AmZn4Bi3Sb4O4 [P-43m] | ML-DFT-r2SCAN | interband ε2 at 1.5 eV 4.19
RuLa9Sn2 [P4/mmm] | ML-DFT-r2SCAN | interband ε2 at 1.5 eV 28.5
LaZrPd4 [C2/m] | ML-DFT-r2SCAN | interband ε2 at 1.5 eV 18.6
Ir3Zn2 [P4/mmm] | ML-DFT-r2SCAN | interband ε2 at 1.5 eV 35.8
Ba2Zr2O5 [P4/mmm] | ML-r²SCAN+U | interband ε2 at 1.5 eV 3.36
CaSn6Mo2 [C2/m] | ML-DFT-r2SCAN | interband ε2 at 1.5 eV 26.2
BaIr4Ga6 [P-6m2] | ML-DFT-r2SCAN | interband ε2 at 1.5 eV 29.1
Fe7As17 [P2/m] | ML-DFT-r2SCAN | interband ε2 at 1.5 eV 13.6
Ca3In2Ag2Zn4 [P-3m1] | ML-DFT-r2SCAN | interband ε2 at 1.5 eV 22.9
Y2Fe3Pd15 [Cmmm] | ML-DFT-r2SCAN | interband ε2 at 1.5 eV 31.8
La2Pd4Ag3Ge [P-4m2] | ML-DFT-r2SCAN | interband ε2 at 1.5 eV 18.4
Ba3Y2TcO9 [P-3m1] | ML-DFT-r2SCAN | interband ε2 at 1.5 eV 0.76
Pd2LiAs [Cmcm] | ML-DFT-r2SCAN | interband ε2 at 1.5 eV 17.4
Ca2In9C [P4/mmm] | ML-DFT-r2SCAN | interband ε2 at 1.5 eV 34.2
Ba2AlGe2 [P4/mbm] | ML-DFT-r2SCAN | interband ε2 at 1.5 eV 15.7
LaCr2H2C [P4/mmm] | ML-DFT-r2SCAN | interband ε2 at 1.5 eV 20.0
W5Co4Pd [P-421m] | ML-DFT-r2SCAN | interband ε2 at 1.5 eV 40.8
WHg14Cu [P4/mmm] | ML-DFT-r2SCAN | interband ε2 at 1.5 eV 31.5
YZn3Al2 [P63/mmc] | ML-DFT-r2SCAN | interband ε2 at 1.5 eV 39.6
TiZn5 [Cmmm] | ML-DFT-r2SCAN | interband ε2 at 1.5 eV 23.2
ZrIn2Fe3 [I4/mcm] | ML-DFT-r2SCAN | interband ε2 at 1.5 eV 25.2
ScRhIrGa [Pmmm] | ML-DFT-r2SCAN | interband ε2 at 1.5 eV 28.4
Pd3PtAl3Ge [R3] | ML-DFT-r2SCAN | interband ε2 at 1.5 eV 26.1
Sr9Li6Ni2Sn3Ir4Pd3 [P-62m] | ML-DFT-r2SCAN | interband ε2 at 1.5 eV 18.7
Zn3Sr4Au [Pmmm] | ML-DFT-r2SCAN | interband ε2 at 1.5 eV 8.1
NbCo3In2 [P4/mmm] | ML-DFT-r2SCAN | interband ε2 at 1.5 eV 24.7
YPdAl [Amm2] | ML-DFT-r2SCAN | interband ε2 at 1.5 eV 23.5
MgZr3S6 [P-3m1] | ML-r²SCAN+rVV10 | interband ε2 at 1.5 eV 0.96
AuAlGa [P4/nmm] | ML-DFT-r2SCAN | interband ε2 at 1.5 eV 9.0
Mg2CoAl8 [Pma2] | ML-DFT-r2SCAN | interband ε2 at 1.5 eV 47.6
La6PdAg5 [P63/m] | ML-DFT-r2SCAN | interband ε2 at 1.5 eV 18.3
ordered Ba2Sr0.5Ca2.5Mg [I4mm] | ML-DFT-r2SCAN | interband ε2 at 1.5 eV 11.6